Estimates for ideal, clean interfaces

We ran ML-predicted r²SCAN+rVV10 on Fm-3m Pd(100) on R-3m Ba3V2O8(0001) (remark: this method failed a lab check: work of separation) and found that its work of interfacial separation is 0.6 J/m².
When Pnma PtSi(011) on R-3m RbDyS2(11-20) is calculated with ML-predicted r²SCAN+rVV10 (remark: this method failed a lab check: work of separation), the work of interfacial separation is 1.18 J/m².
When Ba<sub>3</sub>SnO(110) [Pm-3m] on top of CdP<sub>2</sub>(100) [Pna2<sub>1</sub>] is calculated with ML-predicted r²SCAN+rVV10 (remark: this method failed a lab check: work of separation), the work of interfacial separation is 1.03 J/m².
When HfH<sub>2</sub>(112) [I4/mmm] on top of BiInO<sub>3</sub>(010) [Pna2<sub>1</sub>] is calculated with ML-predicted r²SCAN+rVV10 (remark: this method failed a lab check: work of separation), the work of interfacial separation is 2.57 J/m².